Calculated results with some random noise added

3C-SiC (space group F-43m), (V_C + H_i) complex
functional: approximate HSE06
pairing energy (positive = bound) for V_C•• + H_i′ ⇌ (V_C–H_i)•: 2.25 eV

c-BN, (Be_B + O_N) complex
functional: approximate HSE06
pairing energy (positive = bound) for Be_B′ + O_N• ⇌ (Be_B–O_N)×: 1.95 eV